Estimates, from a fitted model

ML-estimated volume per atom [Å^3]:
Fe2CuP3AgO12: 11.4
CsNdMnSe3: 32
NiTa2F12: 13.5
Ni8Pb2Co3: 12.6
SbIO: 25
Im-3 HoFe4As12: 16.6
H14PbC4S2Br4O2: 13.9
Pnma HfIn2Co: 18.5
Im-3 FeAs0.4P1.6Te: 17.9
RbBiC4O4N4: 14.8
Ca3Y2Ir3O14: 12.6
Na2Co7Te4Br4O14: 16.5
KSeO2F: 17.6
Cr2C: 9.6
O7H6CuIN4: 11.5
V4CrS4I2O2F4: 19.2